Rough figures, taken from calculations and perturbed at random.

Applied to B for Si in the film (site 8, with 7 Ti and 1 Si as neighbours) at a contact of amorphous Ti0.50Si0.50 on Si, sample 1, approximate HSE06 with spin–orbit coupling gives the E_seg relative to the bulk as about -1.14 eV.
Going by approximate r²SCAN, the minimum energy found with respect to the nearest pair for charge 0 and defect–defect distance 4.3 Å for the (N(O)–F(O)) defect complex in rutile germania (#136) should be 0.32 eV.
[approximate r2SCAN+rVV10 with HSE06 band edges] The CBO (SnS2 − HfNI) for a bilayer with tin disulfide on top of hafnium nitride iodide is -1.51 eV.
With exchange and correlation described by approximate PBE0, the binding energy of the complex for Ga(Al)⁰ + H(i)⁻ → (Ga(Al)-H(i))⁻ (positive = bound) for Ga on Al's site next to interstitial H in wurtzite AlN (P63mc) is about -0.09 eV.
What does approximate r²SCAN give for the binding energy of the complex for Li(Ga)⁺ + H(i)⁺ → (Li(Ga)-H(i))²⁺ (positive = bound) of Li on Ga's site next to interstitial H in β-Ga2O3 (C2/m) (remark: the host may rearrange around Li_Ga–H_i(+2))? about 0.01 eV.
For a system consisting of the (Li(i)–V(Hf)) defect complex in m-hafnia (remark: the host may rearrange around v_Hf–Li_i(0); the host may rearrange around v_Hf(0)), the approximate HSE binding energy of the complex for neutral defects (positive = bound) is 5.92 eV.
In this work, the binding energy of the complex for neutral defects (positive = bound) for the (V(N)–C(N)) defect complex in wurtzite gallium nitride (#186) at the approximate HSE level is about 3.07 eV.
With approximate r²SCAN, the binding energy of the complex for Be(Ga)⁺ + C(O)⁴⁺ → (Be(Ga)-C(O))⁵⁺ (positive = bound) for Be on Ga's site next to C on O's site in beta-Ga2O3 (C2/m) (remark: Be_Ga–C_O(+5) has rearranged away from the named sites; Be_Ga–C_O(+5) may not be converged) is 4.17 eV.
Checked the approximate r²SCAN dopant energy at the interface relative to that in bulk Al0.25Ga0.75N for interfacial Ge occupying Al or Ga lattice sites in the Al0.25Ga0.75N/GaN(0001) heterostructure (impurity sheet density 0.95×10¹⁴ cm⁻²) and got -0.04 eV.
System: a V(N) center in w-aluminum nitride (remark: at or just beyond a band edge in HSE06); functional: approximate PBE0; (2-/3-) thermodynamic transition level above the valence band edge: about 6.24 eV.
The short answer is that the approximate r2SCAN+rVV10 with HSE06 band edges Schottky barrier height for holes for tetragonal CoPt(001) on top of orthorhombic strontium carbonate (100) (remark: this method failed a lab check: a barrier's change between two metals on one substrate) is about 4.3 eV.
Density functional theory with approximate LDA (VASP, on a learned potential's structure, mesh ang: 32) puts the energy of segregation per defect for Mo Σ3(110) twist GB + S_Mo (loose site) + S_Mo (tight site) at about -1.06 eV.
Property: ΔE_m for migration in the (0 0 1) plane; system: diffusion of interstitial argon in rhombohedral yttrium oxyfluoride (#166, rhombohedral, neutral); approximate HSE value: about 0.5 eV.
Entry for the tungsten(110)/ML hafnium diselenide junction: approximate r2SCAN+rVV10 energy per unit area to separate the interface into unrelaxed slabs = about 1.20 J m⁻².
Here the VBO (HfSe2 − Mo0.25W0.75S2) for a bilayer with Mo0.25W0.75S2 on top of hafnium diselenide (remark: this method failed a lab check: barrier for holes) is given by approximate r2SCAN+rVV10 with HSE06 band edges as about -0.31 eV.
What does approximate r2SCAN with hybrid band edges give for the ΔE_c (Zn0.8Hf0.2O1.2 relative to GaN) of Zn0.8Hf0.2O1.2 deposited on gallium nitride (remark: a learned potential made the glass; this method failed a lab check: barrier for electrons)? 0.1 eV.
Entry for Hf on In's site next to a vacancy of Zn in InGaZnO4 (P2/m, an ordered alloy) (remark: the host may rearrange around Hf_In–v_Zn(+2); a lower state of Hf_In–v_Zn(+2) may be missing; the host may rearrange around Hf_In–v_Zn(+1)): approximate HSE (2+/+) thermodynamic transition level above the valence band edge = 0.31 eV.
The short answer is that the approximate HSE binding energy of the complex for neutral defects (positive = bound) for N on O's site next to N on O's site in HfO2 (Pca21) is about 1.04 eV.
